Surrogate-model predictions

formula, case, theory, remark, result
zircon-type HfSiO4, sulfur substituting for oxygen paired with a Ti_Si substitution, ML-predicted HSE06, shallow levels aren't counted, -1/-2 ionization level above the VBM 6.34 eV
α-Al2O3, nearest-neighbor pair of interstitial nickel and a beryllium atom at an interstitial site, estimated HSE06, shallow levels aren't counted, transition level above valence band (+3/+2) 3.18 eV
rhombohedral YOF, interstitial Ca with charge +2, ML-estimated r2SCAN, -, activation energy for migration 1.75 eV
zinc-blende ZnTe, Te-site C with an adjacent Te vacancy [+2], ML-HSE06, -, activation energy for migration 1.72 eV